Formula, Symmetry, Method, Estimated VBM–CBM gap [eV]
EuTaO5H2, P-1, ML-DFT-HSE06, 3.48
WTlNaCl6, P-3m1, ML-DFT-HSE06, 1.16